Surrogate-model predictions

With ML-HSE06, we obtain for the Cu_Zn substitutional defect immediately neighbouring an interstitial C atom in wurtzite ZnO a complex binding energy, Cu_Zn(0) + C_i(+1) → Cu_Zn–C_i(+1) of 0.83 eV.
Calculations on Mo atom at an interstitial site carrying total charge +4 in GaN (wurtzite) with estimated HSE06 yield a diffusion barrier of 1.83 eV.
Calculations on the La_Si-Co_i pair in 4H-SiC with estimated HSE06 (remark: shallow levels aren't counted) yield a thermodynamic 0/-1 level above the valence band of 2.96 eV.
With ML-predicted HSE06, we obtain for Na on Ga's site next to Si on Zn's site in InGaZnO4 [P2/m] (an ordered alloy) a binding energy with the Fermi level at the valence band's top of 0.36 eV.
Calculations on the S_Si substitutional defect paired with O substituting for Si at nearest-neighbour distance in diamond cubic Si [Fd-3m] with surrogate HSE06 (remark: shallow levels aren't counted) yield a +1/0 thermodynamic level (from VBM) of 0.8 eV.
With ML-r2SCAN, we obtain for interstitial Pt atoms in charge state 0 in zircon, ZrSiO4 a kinetic barrier to long-range diffusion of 0.63 eV.
With ML-estimated r2SCAN, we obtain for palladium hopping via vacancies in Ag [Fm-3m] (fcc, on Ag's site, paired with a vacancy of Ag) an activation energy for migration of 0.7 eV.
Calculations on Sc occupying one Al site immediately neighbouring an interstitial Na atom in alpha-Al2O3 [R-3c] with ML-HSE06 yield a binding energy (positive if they attract) (between neutral defects) of 0.97 eV.
With ML-HSE06, we obtain for iron substituting for hafnium paired with substitutional tantalum on the hafnium sublattice in monoclinic HfO2 (remark: shallow levels aren't counted) a -1/-2 charge-state transition energy above the VBM of 5.04 eV.
With surrogate HSE06, we obtain for a complex of the Sc-on-Ga substitution and one Cu atom in an interstitial position at nearest-neighbour separation in β-Ga2O3 [C2/m] (remark: shallow levels aren't counted) a transition level above valence band (+1/-1) of 4.06 eV.
Calculations on interstitial Be next to interstitial F in hexagonal La2O3 [P-3m1] with surrogate HSE06 (remark: shallow levels aren't counted) yield a +1/-1 thermodynamic level (from VBM) of 4.17 eV.
With ML-estimated HSE06, we obtain for a vacancy of O next to interstitial Cu in quartz-type GeO2 (remark: shallow levels aren't counted) a position of the +3/+1 level above the VBM of 1.78 eV.
Calculations on a Ca_Zr substitution next to a missing Hf atom in HfZrO4 [Pc] (an ordered alloy) with surrogate HSE06 yield a binding energy when E_F lies at the host's own trapped hole's level of 1.41 eV.
With surrogate r2SCAN, we obtain for diffusing Ta interstitials, q = +1 in Si3N4 [P63/m] (β-phase) a hopping barrier for long-range diffusion of 0.96 eV.
Calculations on substitutional Sr on the Al site and a single Na atom replacing La on neighbouring sites in rhombohedral LaAlO3 with ML-HSE06 (remark: shallow levels aren't counted) yield a ε(+1/0) measured down from the conduction band edge of 4.81 eV.
Calculations on a nearest-neighbor pair of a V_N vacancy and W substituting for B in cubic BN with ML-estimated HSE06 (remark: shallow levels aren't counted) yield a ε(-1/-2) − E_V of 5.25 eV.
Calculations on Sc at a site normally held by Zr as a nearest neighbour of a single S atom replacing O in monoclinic ZrO2 [P21/c] with ML-predicted HSE06 yield a E_B (neutral) of 1.45 eV.
Calculations on vanadium migration by the interstitial mechanism in GaSb [F-43m] (zinc-blende, charge +2) with ML-estimated DFT (r2SCAN) yield a migration barrier of 1.2 eV.
Calculations on the C_S substitutional defect as a nearest neighbour of the Se-on-S substitution in 2H-WS2 [P63/mmc] with estimated HSE06 (remark: shallow levels aren't counted) yield a transition level above valence band (0/-1) of 0.57 eV.
With surrogate HSE06, we obtain for the Hf_Al substitutional defect next to the O interstitial in wurtzite AlN a binding energy of the +1 complex of 0.61 eV.
With surrogate HSE06, we obtain for a nearest-neighbor pair of a Zr atom occupying a Si site and Se in place of one O atom in α-quartz SiO2 [P3221] (remark: shallow levels aren't counted) a +1/0 ionization level above the VBM of 2.23 eV.
Calculations on a defect pair of a zinc substitutional on cadmium and a vanadium interstitial defect in zinc-blende cadmium telluride with ML-estimated DFT-HSE06 (remark: shallow levels aren't counted) yield a (2+/+) level relative to the valence band maximum of 0.49 eV.
With ML-r2SCAN, we obtain for interstitial Mn [+1] in zinc-blende InP a migration energy of 0.71 eV.
Calculations on tantalum on the scandium site next to a Be_i interstitial in cubic Sc2O3 with ML-estimated HSE06 yield a fixed-charge binding energy (q = +2) of 0.66 eV.